Predictions of a model fitted to DFT for possibly hypothetical materials

[ML-r2SCAN] Mn3CoIr12 (P4/mmm): largest principal plasma frequency = 5.0 eV
[ML-r2SCAN] In2CoAl3 (P63/mmc): largest principal plasma frequency = 4.4 eV
[ML-r2SCAN] La6CuAg2 (Amm2): largest principal plasma frequency = 2.3 eV
[ML-r2SCAN] Y2Cu17C2 (P1): largest principal plasma frequency = 3.8 eV
[ML-r2SCAN] Ti2FeSi3Ni18 (R3m): largest principal plasma frequency = 2.1 eV
[ML-r2SCAN] HoNb (Pnma): largest principal plasma frequency = 3.1 eV
[ML-r2SCAN] AsPPd2Pt2 (Pnma): largest principal plasma frequency = 4.0 eV
[ML-r2SCAN] La2Y3Ti5Co7 (Pnma): largest principal plasma frequency = 2.1 eV
[ML-r2SCAN] Mg5PdAg2 (Pbam): largest principal plasma frequency = 7.0 eV
[ML-r2SCAN] Sc2MgCo5Ga2 (P4/mbm): largest principal plasma frequency = 2.8 eV
[ML-r2SCAN] La6Ti2MnSi12Ir9 (Pm): largest principal plasma frequency = 2.7 eV
[ML-r2SCAN] Mg2ZrTi18Ni6Rh12 (Cccm): largest principal plasma frequency = 3.1 eV
[ML-r2SCAN] Fe5V2 (C2/m): largest principal plasma frequency = 4.5 eV
[ML-r2SCAN] Sr5Ag2Bi2 (Cmce): largest principal plasma frequency = 1.7 eV
[ML-r2SCAN] YbZn2(AsO4)2 (P-1): largest principal plasma frequency = 1.0 eV
[ML-r2SCAN] V4GeB2P (P-6m2): largest principal plasma frequency = 3.5 eV
[ML-r2SCAN] Tb5Ge3C (P63/mcm): largest principal plasma frequency = 2.8 eV
[ML-r2SCAN+rVV10] SrLa2Te3 (P-3m1): largest principal plasma frequency = 3.2 eV
[ML-r2SCAN] GaPd5Ag2 (P-3m1): largest principal plasma frequency = 4.8 eV
[ML-r2SCAN] Mn9Cu2Si3Ir20 (R32): largest principal plasma frequency = 2.5 eV
[ML-r2SCAN] SrMgZn2GeC (R-3m): largest principal plasma frequency = 2.7 eV
[ML-r2SCAN] S2Ir4AlSi3 (P-4): largest principal plasma frequency = 3.6 eV
[ML-r2SCAN+rVV10] Li2BInO (P4/mmm): largest principal plasma frequency = 5.9 eV
[ML-r2SCAN+rVV10] Cs9Sr6Cd6Bi (C2/m): largest principal plasma frequency = 1.5 eV